Learned estimates of DFT results for known or invented materials:

Formula & Space group & Functional & Remark & Result \\
\hline
Bi1 Cl3 & #148 & ML-r2SCAN+rVV10 & - & energy difference between the first and second conduction bands 0.11 eV \\
Au5 In3 Pt1 Rh4 Y4 & #146 & ML-r2SCAN & - & elastic constant C33 170 GPa \\
a-Co–Hf–B (54 at.% Co, 13 at.% Hf and 33 at.% B) & - & ML-r2SCAN & a learned potential made the glass & CN_avg 11.6 \\
LaScO3(100) on top of Sc2O2S(0001) & - & ML-r2SCAN+rVV10 & - & interfacial dipole shift -0.58 eV \\